Rough figures, taken from calculations and perturbed at random.

The hole injection barrier obtained with approximate r²SCAN with HSE06 band edges for Hf on AlGaN2(10-10) (remark: this method failed its lab check) is about 1.7 eV.
The approximate r²SCAN with HSE06 band edges value of the hole injection barrier for ScNi on ZnSe(001) (remark: this method failed its lab check) is 1.5 eV.
For RhSn2 in contact with SiGe(001) (remark: this method failed its lab check), the hole injection barrier at the approximate r²SCAN with HSE06 band edges level of theory is 0.52 eV.
Approximate r²SCAN+rVV10 with HSE06 band edges puts the hole injection barrier for cubic RuAl(110) on a cubic CdS(110) substrate (remark: this method failed a lab check: a barrier's change between two metals on one substrate) at about 1.90 eV.
[approximate r²SCAN+rVV10 with HSE06 band edges] The hole injection barrier for monolayer PtTe2 on Cr(100) (remark: the sheet didn't stay whole; this method failed a lab check: a barrier's change between two contacts, against spectra) is about -0.16 eV.
For TaB2 in contact with ZnO(10-10) (remark: this method failed its lab check), we find the approximate r²SCAN with HSE06 band edges hole injection barrier to be about 2.99 eV.
According to approximate r²SCAN+rVV10 with HSE06 band edges, the hole injection barrier for I4/m Nb5Te4(100) on P-4m2 InGaSb2(112) [zincblende (110)] (remark: this method failed a lab check: a barrier's change between two metals on one substrate) equals 0.01 eV.
System: PtSi on GaP(001) (remark: this method failed a lab check: a barrier's change between two contacts on one III–V crystal; this method failed a lab check: a barrier's change between two nitrides or other such compounds on Si or Ge); functional: approximate r²SCAN with HSE06 band edges; hole injection barrier: 0.7 eV.
The short answer is that the approximate r²SCAN+rVV10 with HSE06 band edges hole injection barrier for Fd-3m LaMg2(100) on P63/mmc BaAgP(10-10) (remark: this method failed a lab check: a barrier's change between two metals on one substrate) is about -0.05 eV.
In approximate r²SCAN+rVV10 with HSE06 band edges, the hole injection barrier associated with tetragonal ZrH2(101) on a cubic Ge(100) substrate (remark: this method failed a lab check: a barrier's change between two metals on one substrate) is about 0.20 eV.
